Crystal, Theory, Minimum interfacial distance [Å]
cubic NbN(100) covered by FeAs2(101), ML-r²SCAN+rVV10, 2.37
ScAlN2(010) [wurtzite (10-10)] covered by CdF2(111), ML-r²SCAN+rVV10, 2.05
P4/mbm Hf3Ge2(100) on Fm-3m Pt(100), ML-r²SCAN+rVV10, 2.41
Na2HgO2(001) covered by Co2FeAl(100), ML-r²SCAN+rVV10, 1.84
Fm-3m ZrC(100) on Pnma NdBO3(100), ML-r²SCAN+rVV10, 2.22
BaSnO3(100) covered by CrSBr(001), ML-r²SCAN+rVV10, 3.13
"BaTe3(100) covered by KMgF3(100), coincidence cell 2", ML-r²SCAN+rVV10, 2.97
"Rb2TeCl6(100) covered by InP(110), coincidence cell 3", ML-r²SCAN+rVV10, 2.68
InP(111)B covered by NiSb2(010), ML-r²SCAN+rVV10, 2.39
Bi2TeO6(111) covered by Pt2Si(101), ML-r²SCAN+rVV10, 1.86
K(110) covered by Cu2O(110), ML-r²SCAN+rVV10, 2.51
SrO(100) covered by Sr2PdO3(001), ML-r²SCAN+rVV10, 2.49
Ca4Bi2O(001) covered by SrF2(111), ML-r²SCAN+rVV10, 2.27
Cr2O3(01-12) covered by NbB2(10-11), ML-r²SCAN+rVV10, 1.74
CsICl2(12-32) covered by CuAu3(110), ML-r²SCAN+rVV10, 2.32
Fd-3m SrPd2(110) on R-3c GaF3(01-12), ML-r²SCAN+rVV10, 2.26
KCl(100) covered by SrTe(100), ML-r²SCAN+rVV10, 3.14
SnSe(100) [Pnma] covered by AuZn(110), ML-r²SCAN+rVV10, 2.75
"hexagonal CdSe(0001)B covered by OsAl2(001), coincidence cell 2", ML-r²SCAN+rVV10, 2.51
monoclinic MoO2(010) covered by ZrSi2(001), ML-r²SCAN+rVV10, 1.69
Fm-3m LiI(110) on I-42d CdSnAs2(110), ML-r²SCAN+rVV10, 2.64
CaTiO3(010) covered by AgI(110), ML-r²SCAN+rVV10, 2.29
SrHCl(001) covered by K2SnCl6(100), ML-r²SCAN+rVV10, 3.19
LaSF(001) covered by LaZn(100), ML-r²SCAN+rVV10, 2.76